Estimated by a model fitted to DFT

1. thorium mononitride (100) (Fm-3m) on a Nb4AlC3 (0001) (P63/mmc) substrate: ML-r2SCAN+rVV10 interfacial work of separation 2.38 J/m^2
2. thorium mononitride (100) (Fm-3m) on a neodymium metaborate (10-1) (C2/c) substrate: ML-r2SCAN+rVV10 (remark: this method failed a lab check: work of separation) interfacial work of separation 1.58 J/m^2
3. Nb5N6 (10-12) (P63/mcm) on an AlInN2 (110) (Pmc21) [wurtzite (10-10)] substrate: ML-r2SCAN+rVV10 (remark: this method failed a lab check: work of separation) interfacial work of separation 1.98 J/m^2
4. niobium-tin (100) (Pm-3n) on a ZrIr3 (100) (Pm-3m) substrate: ML-r2SCAN+rVV10 interfacial work of separation 5.31 J/m^2
5. dinickel silicide (100) (Pnma) on a BaMg2As2 (0001) (P-3m1) substrate: ML-r2SCAN+rVV10 (remark: this method failed a lab check: work of separation) interfacial work of separation 2.03 J/m^2
6. antimony (0001) in contact with aluminum fluoride (11−20) (rhombohedral trifluoride type): ML-r2SCAN+rVV10 (remark: this method failed a lab check: a work of adhesion's change between two substrates) interfacial work of separation 0.23 J/m^2
7. titanium disilicide (010) (Fddd) on a Ta2Se (001) (P4/nmm) substrate: ML-r2SCAN+rVV10 interfacial work of separation 0.59 J/m^2
8. ytterbium (100) (Fm-3m) on a lanthanum antimonide (100) (Fm-3m) substrate: ML-r2SCAN+rVV10 interfacial work of separation 1.37 J/m^2
9. titanium silicon carbide (0001) (P63/mmc) on an yttrium diboride (10-11) (P6/mmm) substrate: ML-r2SCAN+rVV10 interfacial work of separation 3.16 J/m^2
10. titanium monosilicide (110) (Pnma) on a bismuth germanate (110) (I-43d) substrate: ML-r2SCAN+rVV10 (remark: this method failed a lab check: work of separation) interfacial work of separation 1.86 J/m^2
11. molybdenum monocarbide (11-20) (P-6m2) on a Ta5B6 (010) (Cmmm) substrate: ML-r2SCAN+rVV10 interfacial work of separation 4.79 J/m^2
12. Cmcm YGe(111) on Pnma GeS(100): ML-r2SCAN+rVV10 (remark: this method failed a lab check: work of separation) interfacial work of separation 0.9 J/m^2
13. R-3m Bi4Se3(0001) on Cmcm Hf3AlN(001): ML-r2SCAN+rVV10 interfacial work of separation 2.35 J/m^2
14. In(101) on NaCl(001) (rock salt structure): ML-r2SCAN+rVV10 (remark: this method failed a lab check: a work of adhesion's change between two substrates) interfacial work of separation 0.27 J/m^2
15. TaIr3 (111) (Pm-3m) on a ScPt (111) (Pm-3m) substrate: ML-r2SCAN+rVV10 interfacial work of separation 3.77 J/m^2
16. Cmcm FeAl6(001) on Pnnm NiSb2(010): ML-r2SCAN+rVV10 interfacial work of separation 1.78 J/m^2
17. thorium silicate (100) (I41/amd) on an Y3TaO7 (110) (C2221) substrate: ML-r2SCAN+rVV10 interfacial work of separation 1.95 J/m^2
18. cadmium telluride (111)B (F-43m) on a carbon (111) (Fd-3m) substrate: ML-r2SCAN+rVV10 interfacial work of separation 2.19 J/m^2
19. yttrium phosphide (100) (Fm-3m) on a SrMg2N2 (10-11) (P-3m1) substrate: ML-r2SCAN+rVV10 (remark: this method failed a lab check: work of separation) interfacial work of separation 0.71 J/m^2
20. Cmcm SrSn(010) on I4/mcm Ta5Si3(110): ML-r2SCAN+rVV10 interfacial work of separation 1.8 J/m^2
21. Im-3m W(100) on R-3m CaUO4(01-12): ML-r2SCAN+rVV10 (remark: this method failed a lab check: work of separation) interfacial work of separation 3.32 J/m^2
22. CuAl (10-1) (C2/m) on a strontium uranate (01-12) (R-3m) substrate: ML-r2SCAN+rVV10 (remark: this method failed a lab check: work of separation) interfacial work of separation 1.67 J/m^2
23. molybdenum ditelluride (001) (P21/m) on a scandium vanadate (100) (I41/amd) substrate: ML-r2SCAN+rVV10 (remark: this method failed a lab check: work of separation) interfacial work of separation 0.37 J/m^2
24. P42/mnm MgSb2O6(100) on P4/nmm LaOBr(001): ML-r2SCAN+rVV10 interfacial work of separation 0.26 J/m^2